Machine-learning estimates, not calculations

| Compound | Functional | Remark | Result |
|---|---|---|---|
| C2/m Sc2Si2O7(110) on P63/mmc GaSe(0001) | ML-r²SCAN+rVV10 | - | interface separation energy 0.3 J m⁻² |
| beryllium aluminate (100) covered by thallium(0001) | ML-r²SCAN+rVV10 | this method failed a lab check: a work of adhesion's change between two substrates | work of interfacial separation per unit area 0.9 J m⁻² |
| AuZn(111) (Pm-3m) on top of Sr2PdO3(101) (Immm) | ML-r²SCAN+rVV10 | this method failed a lab check: work of separation | interface separation energy 1.3 J m⁻² |
| Cmcm YGe3(010) on Im-3m K(100) | ML-r²SCAN+rVV10 | - | interface separation energy 1.3 J m⁻² |
| YPt3(110) (Pm-3m) on top of zinc gallate (110) (Fd-3m) | ML-r²SCAN+rVV10 | this method failed a lab check: work of separation | interface separation energy 2 J m⁻² |
| SiGe(110) (F-43m) on top of Y2MoO6(110) (C2/c) | ML-r²SCAN+rVV10 | - | interface separation energy 0.7 J m⁻² |
| iron platinum (100) (P4/mmm) on top of V2MoO8(010) (Cmm2) | ML-r²SCAN+rVV10 | this method failed a lab check: work of separation | interface separation energy 2.7 J m⁻² |
| tin diselenide (0001) (P-3m1) on top of disilicon dinitride oxide (010) (Cmc2_1) | ML-r²SCAN+rVV10 | - | interface separation energy 0.4 J m⁻² |
| uranyl fluoride (0001) (R-3m) on top of RuGa2(010) (Fddd) | ML-r²SCAN+rVV10 | - | interface separation energy 0.6 J m⁻² |
| cobalt disilicide (111) (Fm-3m) on top of MgCu2(111) (Fd-3m) | ML-r²SCAN+rVV10 | - | interface separation energy 3 J m⁻² |
| carbon(100) (Fd-3m) on top of barium titanate (100) (Amm2) | ML-r²SCAN+rVV10 | - | interface separation energy 3.1 J m⁻² |
| R-3c Ti2O3(11-20) on Fm-3m NdTe(100) | ML-r²SCAN+rVV10 | - | interface separation energy 1.3 J m⁻² |
| R-3m Ti8C5(01-12) on P63cm YInO3(10-10) | ML-r²SCAN+rVV10 | this method failed a lab check: work of separation | interface separation energy 2.7 J m⁻² |
| Cu6Sn5(001) (C2/c) on top of zirconium silicon sulfide (001) (P4/nmm) | ML-r²SCAN+rVV10 | - | interface separation energy 0.8 J m⁻² |
| AgMg(110) on MoC(10−10) (tungsten carbide structure) | ML-r²SCAN+rVV10 | this method has passed no lab check, and failed one on pairs that react | work of interfacial separation per unit area 2.6 J m⁻² |
| ScRh3(110) (Pm-3m) on top of AuZn(100) (Pm-3m) | ML-r²SCAN+rVV10 | - | interface separation energy 3.8 J m⁻² |
| tantalum(110) (Im-3m) on top of chromium tetraboride (100) (Pnnm) | ML-r²SCAN+rVV10 | - | interface separation energy 7.7 J m⁻² |
| hafnium digermanide (010) (Cmcm) on top of copper tantalum selenide (100) (P-43m) | ML-r²SCAN+rVV10 | this method failed a lab check: work of separation | interface separation energy 0.9 J m⁻² |
| P-31m CaSb2O6(11-20) on P2/c MgWO4(010) | ML-r²SCAN+rVV10 | - | interface separation energy 1.3 J m⁻² |
| TiAlN2(110) (P4/mmm) [rock salt (100)] on top of SiC2N4(100) (Pn-3m) | ML-r²SCAN+rVV10 | this method failed a lab check: work of separation | interface separation energy 1.5 J m⁻² |
| Os(0001) on LaInO3(100) (orthorhombic perovskite structure) | ML-r²SCAN+rVV10 | this method failed a lab check: a work of adhesion's change between two substrates | work of interfacial separation per unit area 2 J m⁻² |
| ditungsten boride (101) (I4/mcm) on top of beryllium oxide (11-20) (P6_3mc) | ML-r²SCAN+rVV10 | this method failed a lab check: work of separation | interface separation energy 1.1 J m⁻² |
| P42/mmc PtS(100) on P-3m1 Ge2As2Te5(0001) | ML-r²SCAN+rVV10 | - | interface separation energy 1.1 J m⁻² |
| indium monoselenide (0001) (P6_3/mmc) on top of gallium fluoride (10-14) (R-3c) | ML-r²SCAN+rVV10 | - | interface separation energy 0.3 J m⁻² |